Calculated results with some random noise added

4H-SiC (P63mc), B on C's site next to Sc on Si's site by approximate HSE06 (remark: B_C–Sc_Si can rearrange into a lower defect) → binding energy of the complex for neutral defects (positive if bound) 1.36 eV
MgO (Fm-3m), Al on Mg's site next to Sc on Mg's site by approximate HSE06 → binding energy of the complex for E_F at midgap (positive if bound) -0.29 eV
2H-WSe2 (P63/mmc), O on Se's site next to Ta on W's site by approximate HSE06 → binding energy of the complex for O_Se^{0} + Ta_W^{-} ⇌ (O_Se–Ta_W)^{-} (positive if bound) -0.04 eV
diamond cubic Si (Fd-3m, No. 227), substitutional aluminum impurity next to a substitutional boron impurity by approximate HSE06 (remark: Al_Si–B_Si(0) may not be converged) → binding energy of the complex for neutral defects (positive if bound) 0.16 eV
polar orthorhombic HfO2 (Pca21, No. 29), silicon substituting for hafnium next to tantalum substituting for hafnium by approximate HSE06 (remark: some electrons of Si_Hf–Ta_Hf(-6) may be the host's own; Si_Hf–Ta_Hf(-6) may not be converged; the host may rearrange around Si_Hf–Ta_Hf(-6); some electrons of Ta_Hf(-4) may be the host's own) → binding energy of the complex for Si_Hf^{2-} + Ta_Hf^{4-} ⇌ (Si_Hf–Ta_Hf)^{6-} (positive if bound) -0.5 eV
ZnTe (F-43m), N on Te's site next to P on Te's site by approximate HSE06 → binding energy of the complex for neutral defects (positive if bound) 0.23 eV
m-ZrO2, calcium substituting for zirconium next to calcium substituting for zirconium by approximate HSE06 (remark: the host may rearrange around Ca_Zr–Ca_Zr(0); the host may rearrange around Ca_Zr(0)) → binding energy of the complex for Ca_Zr^{0} + Ca_Zr^{0} ⇌ (Ca_Zr–Ca_Zr)^{0} (positive if bound) 0.75 eV
HfZrO4 (Pc, No. 7), lanthanum substituting for zirconium next to a hydrogen interstitial, ordered mixed crystal by approximate HSE06 (remark: the host may rearrange around La_Zr–H_i(+2); the host may rearrange around La_Zr(+1)) → binding energy of the complex for La_Zr^{+} + H_i^{+} ⇌ (La_Zr–H_i)^{2+} (positive if bound) -0.19 eV
wurtzite AlN (P63mc), Ga on Al's site next to Ti on Al's site by approximate HSE06 → binding energy of the complex for neutral defects (positive if bound) 0.63 eV
tungstenite (WS2) (P63/mmc, No. 194), chlorine substituting for sulfur next to chlorine substituting for sulfur by approximate HSE06 → binding energy of the complex for neutral defects (positive if bound) 0.57 eV
alpha-Al2O3 (R-3c), Ca on Al's site next to N on O's site by approximate HSE06 → binding energy of the complex for neutral defects (positive if bound) 1.35 eV
zircon (ZrSiO4), nitrogen substituting for oxygen next to an oxygen-site vacancy by approximate HSE06 (remark: N_O–v_O(+4) may not be converged) → binding energy of the complex for N_O^{2+} + V_O^{2+} ⇌ (N_O–V_O)^{4+} (positive if bound) -0.31 eV
monoclinic Ga2O3, germanium substituting for gallium next to silicon substituting for gallium by approximate HSE06 → binding energy of the complex for Fermi level at the host's own trapped hole's level (positive if bound) -0.05 eV
diamond-cubic Ge (Fd-3m, No. 227), substitutional boron impurity next to an oxygen interstitial by approximate HSE06 → binding energy of the complex for neutral defects (positive if bound) 0.54 eV
zinc-blende CdTe (F-43m), vacancy of Te next to interstitial H by approximate HSE06 → binding energy of the complex for neutral defects (positive if bound) 1.25 eV
C-type Y2O3, hafnium substituting for yttrium next to an yttrium-site vacancy by approximate HSE06 → binding energy of the complex for Hf_Y^{+} + V_Y^{3-} ⇌ (Hf_Y–V_Y)^{2-} (positive if bound) 1.3 eV